{"formula": "film of RbN3 (112) on ScF3 (110)", "xc": "ML-r2SCAN+rVV10 with HSE06 band edges", "valence band offset (RbN3 relative to ScF3) [eV]": 4.0}
{"formula": "Ge0.05Te0.76S0.19 glass", "xc": "ML-r2SCAN", "remark": "a learned potential made the glass", "dielectric constant κ (static)": 31}
{"formula": "Co2Si/3C-SiC (110) contact", "xc": "ML-r2SCAN with HSE06 band edges", "remark": "this method failed a lab check", "φBn [eV]": 0.6}
{"formula": "film of Sn (100) on V5Si3 (110)", "xc": "ML-r2SCAN+rVV10", "remark": "this method failed a lab check", "interfacial work of separation [J m-2]": 2.7}
{"formula": "Pnma PrScO3(100) on I-42d CuAlSe2(110)", "xc": "ML-r2SCAN+rVV10", "remark": "this method failed a lab check", "interfacial work of separation [J m-2]": 1.5}
{"formula": "AuAsTe", "sg": "Pca2_1, orthorhombic", "xc": "ML-r2SCAN+rVV10", "electron effective mass m* [m_0]": 0.3}
{"formula": "Sn2VO6 (tin vanadium oxide)", "sg": "P2_1, monoclinic", "xc": "ML-r2SCAN", "electronic dielectric permittivity εel (r2SCAN meta-GGA)": 5.7}
{"formula": "Ag2PdF6 (silver palladium fluoride)", "sg": "P4_2/mnm, tetragonal", "xc": "ML-r2SCAN0", "remark": "without LO-TO splitting", "top zone-centre optical mode [cm^-1]": 572}
{"formula": "Ag3In on AlN(0001)", "xc": "ML-r2SCAN with HSE06 band edges", "remark": "this method failed a lab check", "φBn [eV]": 2.1}
{"formula": "RbNaPbO3 (rubidium sodium lead oxide)", "sg": "C2/c, monoclinic", "xc": "ML-r2SCAN", "electron effective mass m* [m_0]": 0.4}
{"formula": "Sc3MnGaAgS8 (100)", "sg": "P4/mmm, tetragonal", "xc": "ML-r2SCAN", "surface energy σ [J m-2]": 0.5}
{"formula": "K(110) on SrF2(111) (fluorite structure)", "xc": "ML-r2SCAN+rVV10", "remark": "this method failed a lab check", "interfacial work of separation [J m-2]": 0.2}
{"formula": "Al0.75Sr0.25O1.375 glass", "xc": "ML-r2SCAN with HSE06's shift", "remark": "a learned potential made the glass; this method failed a lab check", "predicted Tauc gap [eV]": 5.3}
{"formula": "film of LaGaO3 (100) on PbF2 (110)", "xc": "ML-r2SCAN+rVV10", "remark": "this method failed a lab check", "interfacial work of separation [J m-2]": 1.2}
{"formula": "K6Rb3PuNiBr14", "sg": "P2_1, monoclinic", "xc": "ML-r2SCAN+U+rVV10", "remark": "without LO-TO splitting", "top zone-centre optical mode [cm^-1]": 196}
{"formula": "ML α-In2Se3 (octahedral In down)/Cu (110) interface", "xc": "ML-r2SCAN+rVV10", "work of adhesion W_adh for rigid separation [J m-2]": 1.4}
{"formula": "Sn3Hg10Ir3Se14 (tin mercury iridium selenide)", "sg": "C2/m, monoclinic", "case": "neutral Ir vacancy (VIr), in the iridium-rich limit", "xc": "ML-r2SCAN+rVV10", "formation energy [eV]": 0.8}
{"formula": "cubic U3Si (110)", "xc": "ML-r2SCAN", "E_vac − EF [eV]": 3.3}
{"formula": "K4Re2OCl10", "sg": "I4/mmm, tetragonal", "xc": "ML-r2SCAN+rVV10 and HSE06", "static dielectric constant κ": 6.3}
{"formula": "amorphous Si0.7La0.3O1.85 on a ML MoS2 substrate", "xc": "ML-r2SCAN with hybrid band edges", "remark": "a learned potential made the glass; this method failed a lab check", "CBO (Si0.7La0.3O1.85 minus MoS2) [eV]": 3.1}
{"formula": "C18H17N3Pt2", "sg": "P2_1, monoclinic", "xc": "ML-HSE06", "predicted E_gap [eV]": 3.2}
{"formula": "Ti5Si4 (001) on a PbTi3O7 (100) substrate", "xc": "ML-r2SCAN+rVV10 with HSE06 band edges", "remark": "this method failed a lab check", "φBn [eV]": 0.5}
{"formula": "ScH2/H-terminated diamond (001) contact", "xc": "ML-r2SCAN", "interfacial energy γ [J m-2]": 1.5}
{"formula": "RbScW2O8", "sg": "P2/c", "xc": "ML-r2SCAN+rVV10", "formation enthalpy [eV/atom]": -2.7}